Crystal, Symmetry, Case, Method, Remark, Result
glassy Nb0.59Si0.32B0.09O2.25, -, -, ML-r²SCAN+rVV10, a learned potential made the glass, formation energy relative to the pure elements -2.8 eV per atom
"glassy tungsten aluminum oxynitride (Al/(W+Al) = 0.17, N/(N+O) = 0.6)", -, -, ML-r2SCAN, a learned potential made the glass, low-frequency dielectric constant 17
Fm-3m Rh (100)/Fdd2 PtF4 (010) stack, -, -, ML-r²SCAN+rVV10, this method failed a lab check, W_sep 2.0 J m-2
GeS2, I41/acd, P on S's site, ML-r²SCAN+rVV10 with HSE06 band edges, further charges may be stable, charge-state transition level (0/+1) referenced to the VBM 0.9 eV
TiAl3/BAs (001) metal-semiconductor junction, -, -, ML-r2SCAN, -, specific interfacial energy 1.2 J m-2
RhPdV7TaZr2, "P4mm, no. 99", -, ML-r2SCAN, -, formation energy from the elements -0.2 eV per atom
PtNaF6, "R-3, no. 148", -, ML-r²SCAN+U and HSE06, -, high-frequency dielectric constant 2.6
Pd16HgFe3V7, "P-3m1, no. 164", (0001) surface, ML-r2SCAN, -, ΔE_ads(NH3) at the r²SCAN level -0.8 eV
P-6m2 TaN(10-10) on Pm-3m Sr3SnO(110), -, -, ML-r²SCAN+rVV10, this method failed a lab check, W_sep 1.2 J m-2
Zr2Au3Ge5, C2/c, (001) surface, an ML model of the study of adsorption in HSE06+D4 (starting from r²SCAN's structures), -, ΔE_Cl* (HSE06+D4) -0.7 eV
SnBeF4, "P2_1/m, no. 11", -, ML-r²SCAN+rVV10, -, formation energy from the elements -3.0 eV per atom
Au, Fm-3m, dilute Fe solute, ML-r2SCAN, -, ΔH_sol (elemental solute reference) 0.5 eV
monolayer WSe2–a-Nb0.9Ga0.1O2.4 interface, -, -, ML-r²SCAN with hybrid band edges, a learned potential made the glass; this method failed a lab check, conduction band offset E_c(Nb0.9Ga0.1O2.4) − E_c(WSe2) -0.4 eV
Bi2NdO4I, "P4/mmm, no. 123", -, ML-r²SCAN+rVV10, -, bulk modulus 74 GPa
tetragonal ADA (ammonium dihydrogen arsenate), -, -, ML-HSE06, -, formation energy from the elements -0.9 eV per atom
glassy Ge0.39Ti0.29Te0.28Si0.04O2, -, -, ML-r²SCAN+rVV10, a learned potential made the glass, formation energy relative to the pure elements -2.0 eV per atom